Machine-learning estimates for materials that may not exist

ML-r2SCAN predicts that the (331) surface of CdPd in Fd-3m has a specific surface energy of 1.12 J/m2.
ML-r²SCAN+rVV10 gives the Y4Bi3Sb (1 0 -1) surface in P2/c, No. 13 a specific surface energy of 0.72 J/m2.